Machine-learning estimates for known or invented materials.

Within ML-DFT-r2SCAN, Zr2Ir2Sn (P4/mbm, no. 127) is found to have a cohesive energy with SOC of 6.22 eV per atom.
RbNaCeF6 (Cc, no. 9) was studied in ML-DFT-r2SCAN, where its cohesive energy with SOC equals 4.76 eV per atom.
Sc4C2SbZn (P-6m2, no. 187) was studied in ML-DFT-r2SCAN, where its cohesive energy with SOC equals 5.08 eV per atom.
Within ML-r2SCAN+rVV10, Mg36ScAl7As9N23 (Cm) is found to have a cohesive energy with SOC of 4.06 eV per atom.
BeNi4Bi (F-43m, no. 216) was studied in ML-DFT-r2SCAN, where its cohesive energy with SOC equals 3.87 eV per atom.
K2PbMg2Se4 (P1, no. 1) was studied in ML-r2SCAN+rVV10, where its cohesive energy with SOC equals 3.25 eV per atom.
Co3Ni2AuTe2 (P3m1, no. 156) was studied in ML-DFT-r2SCAN, where its cohesive energy with SOC equals 3.77 eV per atom.
Yb2IrRh (Cmc21, no. 36) was studied in ML-DFT-r2SCAN, where its cohesive energy with SOC equals 4.74 eV per atom.